Estimates, from a fitted model

Columns: ML-estimated band-gap energy [electronvolts]; ML-estimated melting temperature T_m [K]
CuGePSe (R3m): 1.12 1064
ZnSi0.32Sn0.68As2: 1.06 1125
ZnHg3(SeF2)2: 2.25 891
Cu0.01Bi2Te0.04Se0.96S2: 0.64 993
Cu1.89Bi0.11O: 2.22 1335
Cs0.1Li0.9GaGe2Se6: 2.44 939
Er0.92Yb0.08Cl3O12: 7.50 525
BaMgSF: 2.93 1477
BaLi4(BO3)2: 6.37 1345
Co0.8Rh0.2As2: 0.46 1383
Al2SiPbSe6: 2.29 1139
ZnCd3(OCl2)2: 3.62 1003
Sn0.1Pb0.9Se0.88S0.12: 0.17 1216
Ce2W2Se4S3: 0.68 1635
HoCrS3: 1.10 1731
CsLi0.14W1.86O6: 3.39 1297
CsPr0.49Nd0.51S2: 3.38 1780
Ca3Ga2N4: 2.90 1732
MnZnSn2P4: 0.73 984
Al0.04Ga0.96As: 1.47 1403
NaLa3GeSe7: 2.16 1426
Na2Ga2SiS6 (Cc): 3.66 1035
Tl2Si3Hg3SeS9: 2.44 908
Ga3SbAs0.02P1.98: 1.64 1252
Sr3Si(SbSe4)2: 1.35 1139
Si0.046Ge0.945Sn0.0001Bi0.0089: 0.63 914
MgS0.94O0.06: 5.24 2021
AgCdAlTe3: 1.83 1119
C0.75N0.25: 2.83 1065
Sr3BiFe0.06N0.97O0.05: 0.84 1641
MgSiSb2: 1.36 955
RbBi3Cl10: 3.30 628